ML-r2SCAN+rVV10 with HSE06 band edges gives monolayer SnS$_{2}$/Hf(0001) (remark: this method failed a lab check) an n-type Schottky barrier of 1.11 eV. ML-r2SCAN meta-GGA predicts that BaAl5 (Cmcm) has a formation energy of -0.17 eV per atom. ML-r2SCAN meta-GGA gives PtAg$_{3}$Au$_{4}$ (No. 71) a shear modulus μ of 33.6 GPa. ML-HSE06 hybrid DFT predicts that lanthanum at the strontium position (La$_\text{Sr}$) in BaSr$_{2}$F$_{6}$ (No. 139) (remark: further charges may be stable) has a trap level E$_{t}$ − E$_{v}$ (+/0) of 8.08 eV. ML-r2SCAN meta-GGA predicts that Al–Sr–P metallic glass (63 at.% Al, 19 at.% Sr and 18 at.% P) (remark: a learned potential made the glass) has a mass density of 3.13 g/cm3. an ML model of the study of adsorption in HSE06+D4 (starting from r2SCAN's structures) gives the (110) facet of WV$_{3}$ (No. 225) an O adsorption energy (HSE06+D4) of -2.80 eV. ML-GW (G0W0 from r2SCAN) gives HfAl2O5 (P21/c) an estimated bandgap of 7.24 eV. ML-r2SCAN meta-GGA gives OsSi$_{3}$/HfO$_{2}$ (remark: a learned potential made the glass) an unrelaxed work of separation of 1.99 J m-2. ML-r2SCAN+rVV10 gives a-SiLaSrO$_{x}$ (Si:La:Sr = 75:20:5) (remark: a learned potential made the glass) a Young's modulus of 66 GPa. ML-r2SCAN+rVV10 with HSE06 band edges gives interstitial Se in LaSc3Se6 (P21/m) (in the growth that favours it most) (remark: further charges may be stable) a defect formation enthalpy with the Fermi energy at midgap of 1.68 eV. ML-r2SCAN meta-GGA gives Zn and Sn on each other's sites in Zn2Sn2As3P (C2) (charge: 0) a ΔE for site exchange of a nearby atom pair of 0.63 eV. ML-r2SCAN meta-GGA gives K$_{2}$Mn$_{2}$S$_{3}$ (No. 15) an estimated bandgap of 2.25 eV. ML-r2SCAN+rVV10 gives Fm-3m Pt(100) on P42/mnm MgSb2O6(001) (remark: this method failed a lab check) a W$_{sep}$ of 2.16 J m-2. ML-r2SCAN meta-GGA predicts that C$_{14}$H$_{17}$IO$_{3}$ (No. 2) (T/K = 300) has a k$_{L}$ (no isotope scattering) of 1.23 W/m-K. ML-r2SCAN meta-GGA predicts that Sr$_{9}$Bi$_{3}$N$_{2}$ (No. 164) has an intrinsic resistivity at 300 K of 74 μΩ cm. ML-r2SCAN with hybrid band edges predicts that the Nd$_{0.6}$Pr$_{0.4}$O$_{1.7}$/GaN interface (remark: a learned potential made the glass; this method failed a lab check; 4f levels left out) has an electron barrier from GaN into Nd$_{0.6}$Pr$_{0.4}$O$_{1.7}$ of 1.49 eV. ML-r2SCAN+rVV10 with HSE06 band edges gives tin at the aluminum position (Sn$_\text{Al}$) in CuAl$_{3}$P$_{2}$Se$_{2}$ (No. 115) (in the growth regime where the defect forms most readily) (remark: further charges may be stable) a defect formation enthalpy with the Fermi energy at midgap of 0.96 eV. ML-r2SCAN meta-GGA gives Ba$_{2}$Ge$_{3}$O$_{8}$ (No. 4) an electron effective mass of 0.46 mₑ. ML-r2SCAN meta-GGA gives SrTl$_{4}$Co$_{4}$As$_{4}$ (No. 156) a plasma frequency ω$_{p}$ of 2.39 eV. ML-r2SCAN+rVV10 predicts that monolayer ZrS3 on Cu(110) has an unrelaxed work of separation W$_{sep}$ of 1.98 J m-2. ML-r2SCAN+rVV10 gives CsTl$_{2}$BSe$_{3}$ (No. 11) a formation energy of -0.63 eV per atom. ML-r2SCAN meta-GGA predicts that platinum containing dissolved bromine at 600 kelvin has a ΔG$_{seg}$ at grain boundaries of -0.99 eV. ML-r2SCAN meta-GGA predicts that GdNiZn (I-4) has a bulk modulus B$_{0}$ of 87 GPa. ML-HSE06 on a learned potential's paths gives strontium vacancy diffusion in SrGeOS$_{2}$ (No. 19) (ion charge: 2, path: the easiest) a migration energy barrier of 0.90 eV.